Crystal & Space group & System & Method & Remark & Result \\
\hline
single-layer GeS/1T-TaSe2 & - & - & ML-r2SCAN+rVV10 with HSE06 band edges & this method failed a lab check & electron barrier height 1.81 eV \\
Y3AuAl3Sn2 & P-62m, No. 189 & - & ML-r2SCAN & - & G-modulus 36.8 GPa \\
BL V2NiSe4 & - & - & ML-r2SCAN+rVV10 & this method failed a lab check & reversible work of separation per unit interface area 0.375 J/m² \\
CaNi2P2 & I4/mmm, No. 139 & pair of Ca_Ni and Ni_Ca antisite defects, charge: 0 & ML-r2SCAN & - & formation energy of a close antisite pair 5.24 eV \\
Na(110) on Y2SiO5(−111) (X2 oxyorthosilicate structure) & - & - & ML-r2SCAN+rVV10 & this method failed a lab check & interfacial cleavage energy 0.65 J/m² \\
Ba2ZrOsO6 & Fm-3m, No. 225 & neutral oxygen vacancy defect (Vac_{O}), O-rich & ML-r2SCAN & - & defect formation energy 5.21 eV \\
(001)-oriented Y4RuPd surface & C2/c, No. 15 & - & ML-r2SCAN & - & electron work function 2.98 eV \\
TlCrCu2GeS5 & P31m, No. 157 & - & ML-r2SCAN & - & formation energy -0.52 eV/atom \\
amorphous Zn-doped Y2O3 (11 cation % Zn) & - & - & ML-r2SCAN+rVV10 & a learned potential made the glass & gravimetric density 5.16 g/cm³ \\
amorphous barium-arsenic-antimony-tellurium (41 at.% Ba, 5 at.% As, 13 at.% Sb and 41 at.% Te) & - & - & ML-r2SCAN+rVV10 & a learned potential made the glass & modulus of elasticity 28.1 GPa \\
SrZr2TiN4 & P2/m, No. 10 & - & ML-r2SCAN & - & ħω_p 4.77 eV \\
Y8Sc3Ga4Ni3Ru6 & C2, No. 5 & - & ML-r2SCAN & - & formation energy -0.53 eV/atom \\